# Approximate values from a learned model for possibly hypothetical materials (not calculations)

Within ML-r2SCAN+U, MnCoLiO₄ (Pnma, No. 62) (at 300 K) is found to have a phonon thermal conductivity of the isotopically pure crystal of 15.7 W/(m K).
LiBiZnF6 (P-31c) (at 300 K) was studied in ML-r2SCAN+rVV10, where its phonon thermal conductivity of the isotopically pure crystal equals 1.96 W/(m K).